* ordered Hg0.75Zn0.25S (I-42m), zirconium atom occupying a zinc lattice site (ZrZn), under the most favorable growth conditions for the defect: ML-r2SCAN+rVV10 with HSE06 band edges (remark: further charges may be stable) defect formation energy E^f for a mid-gap Fermi level 0.16 eV
* Mg4Se3S (R3m): ML-DFT (r2SCAN) m_h* 1.52 m_0